Approximate values: calculated results with some random noise added.

The entry for the Ta$_{Zr}$-N$_{O}$ complex in baddeleyite (ZrO$_{2}$) records the approximate DFT (r2SCAN) binding energy E$_{b}$ (positive means attraction) for (N$_{O}$-Ta$_{Zr}$)$^{0}$ formed from N$_{O}^{-}$ + Ta$_{Zr}^{+}$ as 0.5 eV.
Checked the approximate hybrid DFT (HSE06) binding energy E$_{b}$ (positive means attraction) for Fermi level in the middle of the gap for the Sb$_{Si}$-Au$_{Si}$ complex in diamond cubic Si (Fd-3m, #227) and got 0.68 eV.
Question: For Al on Hf's site next to N on O's site in monoclinic HfO2 (P21/c) (remark: Al_Hf–N_O(+4) has rearranged away from the named sites; the host may rearrange around Al_Hf(+1); the host may rearrange around N_O(+6); N_O(+6) may not be converged), what is the binding energy E$_{b}$ (positive means attraction) for Fermi level at the host's own trapped hole's level in approximate hybrid DFT (HSE06)? Answer: 2.0 eV.
Within the approximate hybrid DFT (HSE06) approximation, the binding energy E$_{b}$ (positive means attraction) for Fermi level at the valence band maximum for B on Al's site next to Sc on Al's site in wurtzite AlN (P63mc) takes the value 0.58 eV.
In this work, the binding energy E$_{b}$ (positive means attraction) for (V$_{Hf}$-H$_{i}$)$^{+}$ formed from V$_{Hf}^{0}$ + H$_{i}^{+}$ for the H$_{i}$-V$_{Hf}$ complex in monoclinic hafnium zirconium oxide HfZrO$_{4}$ (Pc, #7, modeled as an ordered alloy) (remark: the host may rearrange around v_Hf–H_i(+1); v_Hf(0) can rearrange into a lower defect; the host may rearrange around v_Hf(0); v_Hf can rearrange into a lower defect) at the approximate DFT (r2SCAN) level is about 1.56 eV.
The approximate hybrid DFT (HSE06) number for the binding energy E$_{b}$ (positive means attraction) for (Na$_{Zn}$-Na$_{Zn}$)$^{-}$ formed from Na$_{Zn}^{-}$ + Na$_{Zn}^{-}$ + h⁺ of the Na$_{Zn}$-Na$_{Zn}$ complex in wurtzite ZnO (remark: a level of Na_Zn may be missing) is 0.60 eV.
Turning to the Ta$_{Zr}$-Mg$_{Zr}$ complex in monoclinic ZrO$_{2}$, the approximate hybrid DFT (HSE06) binding energy E$_{b}$ (positive means attraction) for Fermi level at the conduction band minimum amounts to about 0.09 eV.
For interstitial O next to interstitial O in HfO2 (Pca21), the approximate hybrid DFT (HSE06) binding energy E$_{b}$ (positive means attraction) for (O$_{i}$-O$_{i}$)$^{2-}$ formed from O$_{i}^{2-}$ + O$_{i}^{0}$ is about 0.2 eV.
Within approximate PBE0, the binding energy E$_{b}$ (positive means attraction) for (Mg$_{Al}$-Zr$_{Al}$)$^{-}$ formed from Mg$_{Al}^{-}$ + Zr$_{Al}^{0}$ for the Zr$_{Al}$-Mg$_{Al}$ complex in w-AlN comes to 0.17 eV.
In approximate hybrid DFT (HSE06), the binding energy E$_{b}$ (positive means attraction) for Fermi level at the conduction band minimum associated with the H$_{i}$-V$_{B}$ complex in c-BN (remark: v_B(-3) may not be converged) is 3.53 eV.
If you need the binding energy E$_{b}$ (positive means attraction) for (Al$_{Y}$-V$_{Y}$)$^{3-}$ formed from Al$_{Y}^{0}$ + V$_{Y}^{3-}$ for the V$_{Y}$-Al$_{Y}$ complex in bixbyite Y$_{2}$O$_{3}$, approximate hybrid DFT (HSE06) gives about 0.79 eV.
Approximate hybrid DFT (HSE06) puts the binding energy E$_{b}$ (positive means attraction) for (B$_{Al}$-N$_{i}$)$^{3+}$ formed from B$_{Al}^{+}$ + N$_{i}^{2+}$ for the N$_{i}$-B$_{Al}$ complex in wurtzite AlN (P6$_{3}$mc, #186) at about 2.0 eV.
Within the approximate hybrid DFT (HSE06) approximation, the binding energy E$_{b}$ (positive means attraction) for Fermi level in the middle of the gap for the Ti$_{Mg}$-Al$_{Mg}$ complex in cubic magnesium oxide MgO (Fm-3m, #225) takes the value -0.56 eV.
Approximate DFT (r2SCAN) | B on N's site next to Be on B's site in h-BN (P63/mmc) | binding energy E$_{b}$ (positive means attraction) for (B$_{N}$-Be$_{B}$)$^{2-}$ formed from B$_{N}^{-}$ + Be$_{B}^{-}$ | -1.22 eV
